* Ga4 Hg2 Li1 Mo3 (space group I4/mmm): ML-DFT-r2SCAN cohesive energy 3.13 eV/atom
* CuHC3O2 (space group P2_1/c): ML-DFT-r2SCAN cohesive energy 5.34 eV/atom